Surrogate-model predictions

ML-estimated r2SCAN+rVV10 gives Fm-3m MgS(100) with a Pm-3m TbHg(111) overlayer (remark: this method failed a lab check: work of separation) a work of separation of 1.01 J/m².
ML-estimated r2SCAN+rVV10 predicts that I23 Bi12SiO20(100) on P21/m TiS3(001) has a work of separation of 0.35 J/m².